Estimated by a model fitted to DFT

An empty O lattice site adjacent to Zr on the Ti sublattice in rutile TiO2 was studied in ML-HSE06 (remark: shallow levels aren't counted), where its +1/0 charge-state transition energy above the VBM equals 3.19 eV.
Interstitial Ge atoms with charge +1 in zinc-blende GaAs was studied in ML-r2SCAN, where its migration energy equals 0.83 eV.
Within estimated HSE06, Cd on Hf's site next to Se on O's site in m-HfO2 is found to have a reaction energy gain for Cd_Hf(-2) + Se_O(+2) → Cd_Hf–Se_O(0) of 1.95 eV.
Within ML-estimated HSE06, Ga substituting for O paired with the Ca-on-Si substitution at nearest-neighbour distance in α-quartz SiO2 is found to have a neutral complex dissociation energy of 6.61 eV.
Within ML-estimated HSE06, Sr on the Hf sublattice adjacent to the Mo_Si substitutional defect in hafnon, HfSiO4 is found to have an association energy for Mo_Si(+2) + Sr_Hf(0) → Mo_Si–Sr_Hf(+2) of 0.28 eV.
Within surrogate r2SCAN, Nb on Si moving with a neighbouring V_Si with charge +2 in Si [Fd-3m] (diamond-cubic) is found to have a migration barrier of 2.03 eV.
Within ML-HSE06, interstitial Li next to interstitial O in β-Ga2O3 is found to have a binding energy at E_F = the host's own trapped hole's level of -0.18 eV.
A complex of a vanadium interstitial and a Mg atom occupying a Zr lattice site in monoclinic zirconium oxide was studied in ML-predicted DFT-HSE06 (remark: shallow levels aren't counted), where its acceptor level (0/-) above Ev equals 3.75 eV.